Surrogate-model predictions for known or invented materials:

- B1 O3 Sc1 in R-3c, Be_B: ML-HSE (remark: further charges may be stable) transition level above valence band (0/-1) 0.93 eV
- Ba2LuAg5S6 in C2/m, Lu on Ag's site: ML-DD-RSH-CAM (remark: further charges may be stable) transition level above valence band (0/-1) 2.59 eV